Sc2MoN3 (P-6m2, no. 187) was studied in ML-r2SCAN meta-GGA, where its bulk modulus equals 254 GPa.

Within an ML model of a dielectric-dependent hybrid with spin–orbit coupling, PbSnO3/LaGa0.5In0.5O3 on PbHfO3(001) (remark: this method failed a lab check) is found to have an electron barrier from the first layer into the second of 1.43 eV.

a B0.7Mg0.3O1.35/GaN gate stack was studied in ML-r2SCAN with hybrid band edges (remark: a learned potential made the glass; this method failed a lab check), where its electron barrier equals 3.83 eV.

amorphous Ti49Hf44Ta7 oxide was studied in ML-r2SCAN meta-GGA (remark: a learned potential made the glass), where its static dielectric constant equals 23.5.

Ba(110)/CaZrO3(001) was studied in ML-r2SCAN+rVV10 (remark: this method failed a lab check), where its work of separation equals 0.90 J/m².

Fe3IrPd2 (Cmmm, no. 65) was studied in ML-r2SCAN meta-GGA, where its estimated band gap equals 0.00 eV.

The (102) surface plane of YVO4 (I-4, no. 82) was studied in ML-RPBE, where its adsorption energy of OH by RPBE equals 1.65 eV.

Within ML-r2SCAN+rVV10 with HSE06 band edges, F on Te's site in Ga2Te5 (Cmc21) (in the growth that favours it most) (remark: further charges may be stable) is found to have a formation energy with Fermi level in mid gap of 1.19 eV.

a-Ge31.4Y2.4O66.3 was studied in an ML model of a learned potential, where its density equals 3.31 g/cm³.

amorphous tin-tungsten-silicon-phosphorus (63 at.% Sn, 15 at.% W, 15 at.% Si and 7 at.% P) was studied in ML-r2SCAN+rVV10 (remark: a learned potential made the glass), where its Young's modulus equals 58 GPa.

Within ML-r2SCAN meta-GGA, Mg3Ru2ZnSi2 (P3m1, no. 156) is found to have an energy of formation of -0.35 eV per atom.

Within ML-HSE06 with spin–orbit coupling, ZnxMg1−xS (x = 0.3125)/MgS (substrate: Ge(110)) (remark: this method failed a lab check) is found to have an electron barrier from the first layer into the second of 0.30 eV.

Sr5CaSc2O8F2 (Fmm2) was studied in ML-r2SCAN meta-GGA, where its mean electron mass equals 0.76 electron masses.

Within ML-r2SCAN meta-GGA, Ta4Mn5 (P-3m1) is found to have an estimated band gap of 0.00 eV.

Within ML-r2SCAN meta-GGA, Ce2Cr4Ga5B12C4 (Immm, no. 71) is found to have a shear modulus of 144 GPa.

Within ML-r2SCAN meta-GGA, PdIn on α-Ga2O3(0001) is found to have an interface energy of 1.31 J/m².